* MgAgBiSe3 (P2_1/m, no. 11): ML-r²SCAN and r²SCAN+rVV10 highest polar LO phonon frequency 267 1/cm
* Sr15Ca5Te12S8 (P2_13, no. 198): ML-r²SCAN+rVV10 and r²SCAN highest polar LO phonon frequency 270 1/cm